Learned estimates of DFT results for materials that may not exist

With ML-r2SCAN+U, we obtain for TiSiGeO₆ (P4₂/mnm, No. 136) (300 K) a monoisotopic lattice thermal conductivity of 21.1 W/(m·K).
Calculations on WAlSmO₆ (P3̄1c, No. 163) (300 K) with ML-r²SCAN yield a monoisotopic lattice thermal conductivity of 4.8 W/(m·K).
With ML-r2SCAN+rVV10, we obtain for LiSi₂AgBi₂Se₄S₄ (I4, No. 79) (temperature: 300) an isotopically pure average lattice thermal conductivity at 300 K (r2SCAN, BTE) of 0.53 W/(m·K).
Calculations on Re₃YN₆ (P6₃22, No. 182) (temperature: 300) with ML-r²SCAN yield an isotopically pure average lattice thermal conductivity at 300 K (r2SCAN, BTE) of 28.5 W/(m·K).
With ML-r²SCAN, we obtain for ReWON₃H₂ (Pm, No. 6) (temperature: 300) an isotopically pure average lattice thermal conductivity at 300 K (r2SCAN, BTE) of 45 W/(m·K).
Calculations on Ga₂Na₂S₃ (C2/m, No. 12) with ML-r2SCAN+rVV10 yield an isotopically pure average lattice thermal conductivity at 300 K (r2SCAN, BTE) of 2.84 W/(m·K).
With ML-r2SCAN+rVV10, we obtain for Ta₂SrN₄ (Cmcm, No. 63) (300 K) a monoisotopic lattice thermal conductivity of 6.0 W/(m·K).
With ML-r²SCAN, we obtain for SrZnAsF (P4/nmm) an isotopically pure average lattice thermal conductivity at 300 K (r2SCAN, BTE) of 4.4 W/(m·K).
Calculations on V₂Cu₅O₈ (P2₁/c, No. 14) (300 K) with ML-r2SCAN+U yield a monoisotopic lattice thermal conductivity of 1.86 W/(m·K).
Calculations on NiSnB₂O₆ (R3̄, No. 148) (300 K) with ML-r²SCAN yield a monoisotopic lattice thermal conductivity of 18.4 W/(m·K).
With ML-r²SCAN, we obtain for GaIn₂N₃ (Cm, No. 8) (temperature: 300) an isotopically pure average lattice thermal conductivity at 300 K (r2SCAN, BTE) of 65 W/(m·K).
Calculations on Ce2O2Se (P-3m1) (at 300 K) with ML-r²SCAN yield a monoisotopic lattice thermal conductivity of 9.1 W/(m·K).
With ML-r²SCAN, we obtain for SnZrAs₂O₈ (I4̄m2, No. 119) (300 K) a monoisotopic lattice thermal conductivity of 4.4 W/(m·K).
With ML-r²SCAN, we obtain for Na4AgGeIrF12 (P21/m) (at 300 K) a monoisotopic lattice thermal conductivity of 0.83 W/(m·K).
Calculations on cobalt hydrogencyanamide (CoC₂N₄H₂) (Pnnm, No. 58) (300 K) with ML-r²SCAN yield a monoisotopic lattice thermal conductivity of 3.8 W/(m·K).
With ML-r²SCAN, we obtain for lithium carbide (Li₂C₂) (Immm, No. 71) an isotopically pure average lattice thermal conductivity at 300 K (r2SCAN, BTE) of 9.2 W/(m·K).
Calculations on BeBi₂Se₄ (P1̄, No. 2) with ML-r2SCAN+rVV10 yield an isotopically pure average lattice thermal conductivity at 300 K (r2SCAN, BTE) of 1.08 W/(m·K).
With ML-r²SCAN, we obtain for MgCaP₃O₂N₅ (P2₁/c, No. 14) (300 K) a monoisotopic lattice thermal conductivity of 4.3 W/(m·K).
With ML-r2SCAN+U, we obtain for Ni₃Zn₃Zr₂HfO₁₂ (P1̄, No. 2) (300 K) a monoisotopic lattice thermal conductivity of 7.5 W/(m·K).
Calculations on Ca3Ga2Ge3O12 (Ia-3d) (at 300 K) with ML-r²SCAN yield a monoisotopic lattice thermal conductivity of 7.3 W/(m·K).
Calculations on Li4Be3(AsO4)3N (R3) (at 300 K) with ML-r²SCAN yield a monoisotopic lattice thermal conductivity of 10.7 W/(m·K).
Calculations on SnMgAg₂TeS₃ (P1, No. 1) (temperature: 300) with ML-r²SCAN yield an isotopically pure average lattice thermal conductivity at 300 K (r2SCAN, BTE) of 0.65 W/(m·K).
Calculations on KSe (R3m) (temperature: 300) with ML-r2SCAN+rVV10 yield an isotopically pure average lattice thermal conductivity at 300 K (r2SCAN, BTE) of 0.91 W/(m·K).
With ML-r2SCAN+rVV10, we obtain for BaCaMgSb2 (Cmc21) (at 300 K) a monoisotopic lattice thermal conductivity of 2.12 W/(m·K).